Hg<sub>2</sub>AuMg [I4/mmm] was studied in ML-r²SCAN, where its compression modulus equals 67 GPa.
Within ML-r2SCAN+rVV10, Ge<sub>4</sub>S<sub>9</sub> [P4/nnc] is found to have a compression modulus of 16.3 GPa.
Within ML-r2SCAN with hybrid band edges, Ge<sub>0.9</sub>Mg<sub>0.1</sub>O<sub>1.9</sub> on a SiGe substrate (remark: a learned potential made the glass; this method failed a lab check) is found to have a ΔE<sub>c</sub> (Ge<sub>0.9</sub>Mg<sub>0.1</sub>O<sub>1.9</sub> relative to SiGe) of 0.77 eV.
amorphous germanium-arsenic-selenium-sulfur (44 at.% Ge, 26 at.% As, 19 at.% Se and 11 at.% S) was studied in ML-r2SCAN+D3 (remark: a learned potential made the glass), where its ΔE<sub>form</sub> equals -0.03 eV per atom.